Surrogate-model predictions

At the ML-estimated r²SCAN+rVV10 level, the tetragonal GeO2(110)/rhombohedral MoS2(0001) interface shows a work of separation of 0.4 J/m².
At the ML-estimated r²SCAN+rVV10 level, the HgIn(11-20)/NbP(001) interface shows a work of separation of 2.7 J/m².
According to ML-estimated r²SCAN+rVV10, the SnF3(111)/6H SiC(0001)B interface has a work of separation of 2.3 J/m².
At the ML-estimated r²SCAN+rVV10 level, Fd-3m LaRh2(110) on Pnma YAlO3(001) (remark: this method failed a lab check: work of separation) shows a work of separation of 1.7 J/m².
At the ML-estimated r²SCAN+rVV10 level, the CoSi(100)/YGe(001) interface shows a work of separation of 2.3 J/m².
At the ML-estimated r²SCAN+rVV10 level, the CoPt(001)/Nb21S8(110) interface shows a work of separation of 4.5 J/m².
At the ML-estimated r²SCAN+rVV10 level, the NiGe(101)/Tm(10-10) interface shows a work of separation of 3.9 J/m².
At the ML-estimated r²SCAN+rVV10 level, the NiS(02-21)/Mo2C(010) interface shows a work of separation of 3.1 J/m².